crystal & space group & case & method & remark & result \\
\hline
Ca2TiPtN4 & P2/m & - & ML-DFT (r2SCAN) & - & plasma frequency 1.71 eV \\
Cd2HgTe2Se & P222_1 & (100) slab & ML-r2SCAN+rVV10 & - & surface energy 0.32 J/m² \\
Li3Y2AlN4 & P-3m1 & - & ML-DFT (r2SCAN) & - & electron effective mass 0.59 electron masses \\
(SnO2)0.62(In2O3)0.266(WO3)0.114 glass & - & - & ML-r2SCAN with HSE06's shift & a learned potential made the glass; this method failed a lab check & estimated Tauc gap 2.75 eV \\
Tl2CdMnCl6 & Cmmm & - & ML-hybrid DFT (HSE06) & - & estimated band gap 3.93 eV \\
CsCaInS3 & Cmcm & (112) surface & ML-r2SCAN+rVV10 & - & ionization energy 5.09 eV \\
Na2Li2Ca8BiTi3O4 & Pmmm & - & ML-r2SCAN+rVV10 & - & formation energy -1.36 eV per atom \\
Ti4MnW6O22 & P3 & - & ML-G0W0 with spin-orbit coupling & - & estimated band gap 1.07 eV \\
tetragonal AlInAs2(001) [zincblende (100)]/tetragonal ZrO2(001) junction & - & - & ML-r2SCAN+rVV10 with HSE06 band edges & - & valence offset (film less substrate) 4.27 eV \\
amorphous SiO2/HfO2 with a dipole layer of Ga oxide & - & - & ML-DFT (r2SCAN) & a learned potential made the glass; this method failed a lab check; the HfO2 is largely crystalline & threshold shift 0.134 V \\
La2Ti2SiO9 & C2/m & Zr on La's site & ML-DD-RSH-CAM & further charges may be stable & transition level above valence band (+1/0) 4.57 eV \\
(Al2O3)0.342(MgO)0.47(SiO2)0.188 glass & - & - & ML-DFT (r2SCAN) & a learned potential made the glass & estimated gap with tail states 3.94 eV \\